# Machine-learning estimates (not calculations)

AlH₄Na in P4₂/nmc, interstitial H | ML-r2SCAN with HSE06 band edges (remark: further charges may be stable) | (1+/0) thermodynamic transition level below the conduction band edge: 2.26 eV
FLaMoO₄ in C2/m, substitutional N on the O site | ML-DD-RSH-CAM (remark: further charges may be stable) | (1+/0) thermodynamic transition level below the conduction band edge: 4.26 eV